ML-DFT (r2SCAN) predicts that BaCaAg10 (space group Pmmm) has a first (lowest) plasmon energy of 6 eV.
ML-DFT (r2SCAN) predicts that Zn3Ga4Al2 (space group P3m1) has a bulk modulus divided by modulus of rigidity of 5.3.